| compound | symmetry | functional | result |
|---|---|---|---|
| AgSn2Sb3 | P-3m1 | ML-r²SCAN | interband ε2 (1.5 eV) 44.6 |
| Pd(111)–TaN-terminated TaN(10−11) (tungsten carbide structure) interface | - | ML-r2SCAN+rVV10 | spacing 2.12 Å |